# A fitted model's guesses for real and hypothetical materials (not first-principles results)

ML-r2SCAN shifted to the HSE06 gap predicts that PbTh(PO₄)₂ (P1̄, No. 2) has an index of refraction n for 589 nm light of 1.87.

ML-r2SCAN shifted to the HSE06 gap predicts that ZnReN₂ (P6₃mc, No. 186) has an index of refraction n for 589 nm light of 3.88.

ML-r2SCAN+U shifted to the HSE06 gap gives LiZn₂Mn₃O₈ (C2/m, No. 12) an index of refraction n for 589 nm light of 2.44.

ML-r2SCAN+rVV10 shifted to the HSE06 gap predicts that Bi₂S₇ (P1̄, No. 2) has an index of refraction n for 589 nm light of 3.75.